These calculated values have been blurred a little, so none is exact

beta-Ga₂O₃, Be–Li defect pair (Be_Ga–Liᵢ) by approximate DFT-HSE06 → donor level (0/+) above E_v 0.37 eV
4H-CSi, Al–vacancy defect pair (Al_Si–V_Si) by approximate DFT-HSE06 (remark: Al_Si–v_Si(-4) may not be converged; Al_Si–v_Si can rearrange into a lower defect; v_Si can rearrange into a lower defect) → complex binding energy ((Al_Si–V_Si)⁴⁻ formed from Al_Si⁻ + V_Si³⁻, positive if bound) -1.33 eV